Estimates for ideal, clean interfaces

Calculations on Cr2O3(0001) (R-3c) with a BN(111)B (F-43m) overlayer with surrogate r²SCAN+rVV10 yield an interfacial work of separation of 4.72 J m-2.

Calculations on P63/mmc Zr2InN(0001) on Pm-3m TbMg(100) with surrogate r²SCAN+rVV10 yield an interfacial work of separation of 2.77 J m-2.

With surrogate r²SCAN+rVV10, we obtain for Pnma PdSi(111) on Pm-3m AuZn(110) an interfacial work of separation of 2.25 J m-2.

With surrogate r²SCAN+rVV10, we obtain for TiAl(101) on a W2C(101) substrate (remark: this method has passed no lab check, and failed one on pairs that react) an interfacial work of separation of 4.41 J m-2.

With surrogate r²SCAN+rVV10, we obtain for CsAu(110) (Pm-3m) with a BaTiO3(210) (P4mm) overlayer an interfacial work of separation of 0.81 J m-2.

Calculations on Ag3PSe4(010) (Pmn2_1) with a CdAs2(100) (I4_122) overlayer with surrogate r²SCAN+rVV10 yield an interfacial work of separation of 0.58 J m-2.

With surrogate r²SCAN+rVV10, we obtain for PbSe(100) (Fm-3m) with a Mo(100) (Im-3m) overlayer (remark: this method failed a lab check: work of separation) an interfacial work of separation of 2.62 J m-2.

Calculations on Mo(110) (Im-3m) with a PtCoO2(11-20) (R-3m) overlayer with surrogate r²SCAN+rVV10 yield an interfacial work of separation of 3.96 J m-2.

With surrogate r²SCAN+rVV10, we obtain for P4/mmm TaRu(101) on P-3m1 Nd2O2Se(01-11) (remark: this method failed a lab check: work of separation) an interfacial work of separation of 1.75 J m-2.

With surrogate r²SCAN+rVV10, we obtain for ZnSe(110) (F-43m) with a Sr2Nb2O7(010) (Cmc2_1) overlayer an interfacial work of separation of 0.77 J m-2.

Calculations on CuBS2(103) (I-42d) with a TaNi3(100) (Pmmn) overlayer with surrogate r²SCAN+rVV10 (remark: this method failed a lab check: work of separation) yield an interfacial work of separation of 1.92 J m-2.

Calculations on Sr2NI(0001) (R-3m) with a Co2MnAl(111) (Fm-3m) overlayer with surrogate r²SCAN+rVV10 (remark: this method failed a lab check: work of separation) yield an interfacial work of separation of 0.63 J m-2.